Estimates, from a fitted model

Table. ML-estimated electrical resistivity [μΩ cm].
PtCoLa: 98
GdTa2Si2: 60
Ni2TmB2O: 50
SmAl4Ge2Au: 57
SmIr2Ge2: 55
Al2Mn3Ho3Ge: 206
Bi2TbCu3: 43.0
Ni3Hf2As4: 118
Ce0.25Gd0.75AgGe2: 85
EuNSiSr2: 252
Pd2ScGe2: 41.5
Sn4Ni: 25.6
TmSb2: 69
Ce3S2: 155
As0.97P0.03Sb0.15: 103
V2CuS3.96Se0.04: 659
Co2HoB2N (I4/mmm): 51
La0.1Ce0.9: 107
Rh0.1512Ru0.9288Si: 52
CGa2NiV3: 87
BaInRh: 81
RhMnO2: 16.3
NiCa2P2 (Cmcm): 47.6
Na5Ba3Sb: 80
FeLa: 185
Cu4NaSe3 (P4/mmm): 177
CeAl1.08Si0.92: 70
Ca3P4Ir4: 166
RhGd2: 117
Pt0.7Au3.3: 4.24
Co23Y6: 66
Nb0.75Sc0.25HfSi2: 62